Sc3Ni22Sn7O41 (P-1, no. 2) was studied in ML-r2SCAN+U (remark: without LO-TO splitting), where its ω_max(Γ) equals 671 cm^-1. Nb2O3 (C2/c) was studied in ML-DFT-r2SCAN (remark: without LO-TO splitting), where its ω_max(Γ) equals 664 cm^-1. Within ML-DFT-r2SCAN, TiLi3 (Pmmn, no. 59) (remark: without LO-TO splitting) is found to have an ω_max(Γ) of 435 cm^-1. Within ML-DFT-r2SCAN, Li4SO5 (C2/c, no. 15) (remark: without LO-TO splitting) is found to have an ω_max(Γ) of 1078 cm^-1. Within ML-DFT-r2SCAN, BaZnCuSe3O13 (R-3, no. 148) (remark: without LO-TO splitting) is found to have an ω_max(Γ) of 919 cm^-1. Sr3La3(BO3)5 (P63mc, no. 186) was studied in ML-DFT-r2SCAN (remark: without LO-TO splitting), where its ω_max(Γ) equals 1334 cm^-1. Within ML-DFT-r2SCAN, ZnZr2WO8 (P-1, no. 2) (remark: without LO-TO splitting) is found to have an ω_max(Γ) of 856 cm^-1. BaBi2O4 (Pnma, no. 62) was studied in ML-DFT-r2SCAN (remark: without LO-TO splitting), where its ω_max(Γ) equals 586 cm^-1.